According to ML-DFT (r2SCAN), RbTi18Sn3N4 [P3m1, trigonal] has an ω_p of 1.8 eV.
At the ML-hybrid DFT (HSE06) level, O on As's site in MgBeGe2As4 [I-4] (remark: further charges may be stable) shows a transition level ε(+1/0) measured from the VBM of 0.2 eV.